Ni15Sn4V (space group P4/mmm, tetragonal) by ML-r²SCAN -> shear modulus 92 GPa
AlLiMo4O8 (space group F-43m, cubic) by ML-r2SCAN+U -> shear modulus 53 GPa